Output of a DFT surrogate:

Q: What does ML-r²SCAN give for tetragonal Ba6Mg4In3Pd4Pt (I4/mmm, no. 139)?
A: The imaginary part of the interband dielectric function at 5 eV is 3.63.